Approximate values: calculated results with some random noise added.

According to approximate r2SCAN with HSE06 band edges, the hole Schottky barrier for an YGa6/AlGaN2 (10-10) stack (remark: this method failed its lab check) equals about 1.79 eV.
If approximate r2SCAN is used for Mn hopping between interstitial positions in cubic ZnS (F-43m, zinc-blende, q=+2, unpaired electrons: 5), the resulting migration barrier for 3D diffusion is 1.42 eV.
In the case of an oxygen divacancy in C-type Y2O3, the ε(4+/3+) − Ev from approximate PBE0 is about 2.80 eV.
With exchange and correlation described by approximate r2SCAN+rVV10 with HSE06 band edges, the barrier height for holes going from BaTiO3 to As2Se3 for P4mm BaTiO3(210) on P21/c As2Se3(010) is about -2.33 eV.
For the migration barrier for 3D diffusion for La hopping between interstitial positions in cubic ZnTe (F-43m, zinc-blende, q=+3) (remark: The r2SCAN search in the smaller supercell gave a path whose top lies 0.3 eV above this path's highest saddle in that same cell), the approximate r2SCAN value is about 0.3 eV.
With the approximate r2SCAN+rVV10 with HSE06 band edges functional, the barrier height for electrons going from ZrSeS to Mo0.25W0.75S2 for 1L-W0.75Mo0.25S2/1L-ZrSeS works out to about 0.97 eV.
The approximate r2SCAN+rVV10 with HSE06 band edges data give the barrier height for holes going from MoTeSe to WTeSe for 1L-WTeSe/1L-MoTeSe (remark: this method failed a lab check: barrier for holes) as about -0.52 eV.
The short answer is that the approximate r2SCAN migration barrier for 3D diffusion for diffusion of the Se_P-Va_P complex in cubic InP (F-43m, zinc-blende, q=+2) (remark: The guest and the vacancy have formal charges of one sign, so they may repel, and be kept together only by the definition) is about 2.0 eV.
The approximate r2SCAN number for the ε(1+/0) − Ev of a defect pair of a Hf-for-Ge substitution and a vacant Ge site in alpha-quartz GeO2 (remark: the host may rearrange around Hf_Ge–v_Ge(+1)) is about -0.67 eV.
Using approximate r2SCAN, we find that the diffusion activation energy for diffusion of the Ta_Al-Va_Al complex in cubic Al (Fm-3m, fcc) is about 3.2 eV.
The value we adopt for the approximate r2SCAN energy of the lowest-lying structure found with net charge +3 and pair distance 3.56 Å, referenced to the closest pair of a defect pair of As at a substitutional site and S at a substitutional site in cubic C (Fd-3m) (remark: As_C–S_C(+3) may not be converged) is about -2.06 eV.
For Al0.6875In0.3125P/Ga0.125Al0.875As, pseudomorphic on GaAs0.875P0.125(110), the barrier height for electrons going from In0.3125Al0.6875P to Al0.875Ga0.125As at the approximate HSE06+SOC level of theory is 0.13 eV.
